Surrogate-model predictions

compound & symmetry & case & theory & remark & result \\
\hline
wurtzite ZnO & - & B_Zn-F_i pair & ML-estimated HSE06 & shallow levels aren't counted & thermodynamic charge transition level (+1/0) from the valence band 0.4 eV \\
zircon-type HfSiO4 & - & Re_Hf substitution next to W on the Hf site & ML-predicted HSE06 & shallow levels aren't counted & +4/+3 ionization level above the VBM 1.79 eV \\
anatase TiO2 & I41/amd & Be_Ti-Fe_i pair & estimated HSE06 & shallow levels aren't counted & +2/+1 charge-state transition energy above the VBM 0.99 eV \\
baddeleyite-type HfO2 & - & scandium-for-hafnium substitution paired with interstitial vanadium & surrogate HSE06 & shallow levels aren't counted & transition level above valence band (0/-1) 4.3 eV \\